Machine-learning estimates, not calculations

{"compound": "HfZrO4", "space_group": "Pc", "system": "Sr at a site normally held by Hf immediately neighbouring an extra Mn atom between lattice sites, an ordered alloy", "method": "surrogate HSE06", "remark": "shallow levels aren't counted", "thermodynamic +4/+3 level above the valence band [eV]": 0.9}
{"compound": "wurtzite AlN", "space_group": "P63mc", "system": "1NN complex of the Cd-on-Al substitution with the C-on-N substitution", "method": "estimated HSE06", "remark": "shallow levels aren't counted", "+2/0 thermodynamic level (from VBM) [eV]": 1.18}
{"compound": "monoclinic Ga2O3", "system": "N at a site normally held by O in the first coordination shell of substitutional Al on the Ga site", "method": "ML-predicted HSE06", "remark": "shallow levels aren't counted", "E(+2/+1) − E_VBM [eV]": 1.05}
{"compound": "monoclinic hafnia", "system": "complex of a vanadium interstitial defect and substitutional La on the Hf site", "method": "estimated HSE06", "remark": "shallow levels aren't counted", "trap level E_t − E_v (3+/2+) [eV]": 0.13}